Machine-learning estimates, not calculations

surrogate HSE predicts that a B dopant on a Sr site neighboring a C dopant on a Ti site (B_Sr–C_Ti) in tetragonal STO [I4/mcm, #140] has a binding energy E_b (> 0 is attractive) for (B_Sr-C_Ti)^- from B_Sr^- + C_Ti^0 of 0.51 eV.
estimated HSE gives a B dopant on a Ga site neighboring a B dopant on a Ga site (B_Ga–B_Ga) in gallium(III) nitride (GaN) a binding energy E_b (> 0 is attractive) for E_F = E_v + E_g/2 of -0.05 eV.
estimated HSE predicts that a Cd dopant on a Hf site neighboring interstitial O (Cd_Hf–O_i) in monoclinic hafnia has a binding energy E_b (> 0 is attractive) for (Cd_Hf-O_i)^+ from Cd_Hf^0 + O_i^+ of 1.17 eV.
estimated HSE gives a Ta dopant on an In site neighboring C in an interstitial position (Ta_In–C_i) in bixbyite indium(III) oxide a binding energy E_b (> 0 is attractive) for (Ta_In-C_i)^2+ from Ta_In^2+ + C_i^0 of 0.53 eV.
ML-HSE predicts that Au on Si's site next to Pd on Si's site in diamond cubic Si [Fd-3m] has a binding energy E_b (> 0 is attractive) for neutral defects of 1.51 eV.
ML-predicted HSE gives C on As's site next to F on As's site in cubic BAs [F-43m] a binding energy E_b (> 0 is attractive) for n-type limit, E_F = E_c of 0.03 eV.
ML-HSE gives a Ba dopant on a Ga site neighboring a C dopant on a P site (Ba_Ga–C_P) in gallium(III) phosphide (GaP) a binding energy E_b (> 0 is attractive) for (Ba_Ga-C_P)^2- from Ba_Ga^- + C_P^- of -0.11 eV.
ML-HSE gives a P dopant on a C site neighboring a Zr dopant on a Si site (P_C–Zr_Si) in 3C-silicon carbide [F-43m, #216] a binding energy E_b (> 0 is attractive) for (P_C-Zr_Si)^+ from P_C^+ + Zr_Si^0 of 0.08 eV.
ML-HSE gives a Ga dopant on a Ge site neighboring vanadium in an interstitial position in rutile germania [P4_2/mnm, #136] a binding energy E_b (> 0 is attractive) for E_F = E_v + E_g/2 of 1.58 eV.
ML-estimated HSE predicts that a Ba dopant on a Sn site neighboring a Zn dopant on a Sn site (Ba_Sn–Zn_Sn) in rutile stannic oxide has a binding energy E_b (> 0 is attractive) for (Ba_Sn-Zn_Sn)^- from Ba_Sn^0 + Zn_Sn^- of 1.61 eV.
estimated HSE predicts that a Ga dopant on a Si site neighboring a Se dopant on a N site (Ga_Si–Se_N) in beta-silicon nitride has a binding energy E_b (> 0 is attractive) for p-type limit, E_F = E_v of 0.55 eV.
estimated HSE gives a Ba dopant on an In site neighboring a Sc dopant on a Ga site (Ba_In–Sc_Ga) in IGZO (InGaZnO4) [P2/m, #10] (chemically ordered alloy) a binding energy E_b (> 0 is attractive) for (Ba_In-Sc_Ga)^- from Ba_In^- + Sc_Ga^0 of 0.03 eV.